Machine-learning estimates, not calculations

orthorhombic NiSi(111) on hexagonal Dy(10-10) by ML-estimated r2SCAN+rVV10 → work of separation 3.5 J/m²
tetragonal TaTe4(100) on orthorhombic TaNi3(010) by ML-estimated r2SCAN+rVV10 → work of separation 2.34 J/m²
Pm-3m HfRu(110) on P21/m ZrS3(001) by ML-estimated r2SCAN+rVV10 (remark: this method failed a lab check: work of separation) → work of separation 2.19 J/m²
monoclinic NbTe2(10-1) on orthorhombic CuSe2(010) by ML-estimated r2SCAN+rVV10 → work of separation 0.37 J/m²
Cmcm ScGe2(010) on P2/c ScTaO4(010) by ML-estimated r2SCAN+rVV10 (remark: this method failed a lab check: work of separation) → work of separation 1.09 J/m²
P63/mmc NiAs(10-11) on R3m InSe(0001) by ML-estimated r2SCAN+rVV10 (remark: this method failed a lab check: work of separation) → work of separation 0.66 J/m²
orthorhombic Ga(001) on cubic Co2FeSi(111) by ML-estimated r2SCAN+rVV10 → work of separation 3.62 J/m²
Y(0001) bonded to B-type pentoxide-structured Nb2O5(111) by ML-estimated r2SCAN+rVV10 (remark: this method failed a lab check: a work of adhesion's change between two substrates) → work of separation 3.78 J/m²
orthorhombic V2B3(010) on cubic Fe(110) by ML-estimated r2SCAN+rVV10 → work of separation 5.06 J/m²
NiAl(110) bonded to X1 oxyorthosilicate-structured La2SiO5(100) by ML-estimated r2SCAN+rVV10 (remark: this method failed a lab check: a work of adhesion's change between two substrates) → work of separation 0.96 J/m²
tetragonal TiAl3(112) on orthorhombic LiB3O5(100) by ML-estimated r2SCAN+rVV10 (remark: this method failed a lab check: work of separation) → work of separation 0.8 J/m²
tetragonal Hf5Te4(110) on cubic CsH(110) by ML-estimated r2SCAN+rVV10 (remark: this method failed a lab check: work of separation) → work of separation 0.71 J/m²
P6/mmm FeSn(10-10) on Fm-3m HgF2(111) by ML-estimated r2SCAN+rVV10 (remark: this method failed a lab check: work of separation) → work of separation 2.55 J/m²
cubic LaNi2(100) on orthorhombic NiGe(101) by ML-estimated r2SCAN+rVV10 → work of separation 2.91 J/m²
cubic VIr3(111) on hexagonal AlN(0001)A by ML-estimated r2SCAN+rVV10 (remark: this method failed a lab check: work of separation) → work of separation 3.21 J/m²
orthorhombic Cu3Al(001) on cubic Al(111) by ML-estimated r2SCAN+rVV10 → work of separation 2.75 J/m²
Pa-3 PdAs2(110) on I4/mmm Bi2O2Se(103) by ML-estimated r2SCAN+rVV10 (remark: this method failed a lab check: work of separation) → work of separation 0.71 J/m²
cubic Nb(100) on trigonal Co2AlSi2(0001) by ML-estimated r2SCAN+rVV10 → work of separation 4.42 J/m²
P63/mmc AlTi4N3(0001) on Pm-3m SrHg(100) by ML-estimated r2SCAN+rVV10 → work of separation 2.61 J/m²
cubic V3Sb(111) on cubic FeNi3(100) by ML-estimated r2SCAN+rVV10 → work of separation 4.5 J/m²
trigonal Sm2O2S(0001) on rhombohedral SbI3(0001) by ML-estimated r2SCAN+rVV10 → work of separation 0.34 J/m²
hexagonal Mg(0001) on cubic Ir2P(110) by ML-estimated r2SCAN+rVV10 → work of separation 3.11 J/m²
trigonal ZrTe2(0001) on cubic Ta(100) by ML-estimated r2SCAN+rVV10 → work of separation 2 J/m²
hexagonal Ti3SiC2(0001) on rhombohedral KLaTe2(0001) by ML-estimated r2SCAN+rVV10 (remark: this method failed a lab check: work of separation) → work of separation 0.45 J/m²
Pm-3m MgPd(110) on Fm-3m Cu(110) by ML-estimated r2SCAN+rVV10 → work of separation 2.86 J/m²
monoclinic SnNb2O6(100) on rhombohedral CaPtF6(01-12) by ML-estimated r2SCAN+rVV10 → work of separation 0.25 J/m²
P-62m Pd2Si(11-21) on P-3m1 Tm2O2S(01-11) by ML-estimated r2SCAN+rVV10 (remark: this method failed a lab check: work of separation) → work of separation 1.44 J/m²
I-43m Pd16S7(110) on Pm-3m Sr3BiN(110) by ML-estimated r2SCAN+rVV10 (remark: this method failed a lab check: work of separation) → work of separation 1.96 J/m²
P-3m1 MgCl2(0001) on R-3m Ba3Nb2O8(0001) by ML-estimated r2SCAN+rVV10 → work of separation 0.24 J/m²
rhombohedral Bi(01-12) on cubic V3Si(110) by ML-estimated r2SCAN+rVV10 → work of separation 2.98 J/m²
Na(110) bonded to CrB-structured NbB(010) by ML-estimated r2SCAN+rVV10 (remark: this method has passed no lab check, and failed one on pairs that react) → work of separation 1.25 J/m²
Pm-3m LaZn(100) on Im-3m W(111) by ML-estimated r2SCAN+rVV10 → work of separation 3.94 J/m²